Estimates, from a fitted model

Columns: ML-estimated volume per atom V₀ [Å³ per atom]; ML-estimated formation enthalpy [eV/atom]
BaHg2In2 28.0 -0.45
ErN3O9 13.36 -0.96
DyPPt 18.58 -1.39
Cu2Hg2Se7 23.3 -0.17
AuCuSi 14.96 -0.07
Ge0.3Si0.7O2 12.79 -2.80
O8SrTa2Zr 12.95 -3.37
O3PdZn 10.48 -1.00
Cr2F10I19O9 24.0 -0.82
AuIn3 23.4 -0.15
F7RbVZr 14.72 -3.56
H7MnTlZr 10.29 -0.16
Br5C3Cl3MgN2 25.8 -0.37
Sr2Mg2Sb2O 24.7 -1.53
CaTmH4C6NO5 10.96 -1.18
AsMoNaO6 12.72 -1.82